Estimates, from a fitted model

# ML-estimated incompressibility [GPa]; ML-estimated formation enthalpy [eV/atom]
Tl0.92Au0.08, 36.5 -0.01
K9O2, 7.1 -0.64
RbZnCl3 (P6_3/mmc), 15.7 -1.8
CeCo4Sb12, 92 -0.29
BiCO3, 73 -1.4
platinum hydride, 215 0.09
Ti0.05Si0.95F4, 10.9 -3.3
NdAs0.3V0.7O4, 123 -3.0
BaPd2Al9, 82 -0.47
SiAs3, 47.4 -0.07
EuCa0.1Ni0.9O3, 183 -2.4
SmNi2B2C, 184 -0.49
Hg7H3MnO3, 34.9 -0.39
Fe0.7Mn0.3Ge, 127 -0.14
TbAlSi, 87 -0.66
CdBeRh (P-62m), 134 -0.33
TlInTe0.816Se1.224, 24.1 -0.50
Y3Ho2SbS6, 68 -2.2
NaInCr2O8, 41.1 -1.8
GeHo2O4S, 120 -3.0
CaRh2Sb2, 92 -0.75
Si0.9Sn0.1O2, 51 -3.0
Al2Ge0.25O2.75, 178 -3.2
Mo3Os3N, 374 -0.09
Na2BH4O4Br, 32.1 -1.7
Ge0.95P0.05S, 33.6 -0.34
Gd0.3Y0.7, 39.8 -0.08
LaCu2Ge, 84 -0.48
Te5Tl2, 20.2 -0.13
K2Zn5H8Br8O6, 18.4 -1.3
Yb2.88RhPt2.12, 121 -1.0
N7Cl5, 6.5 0.34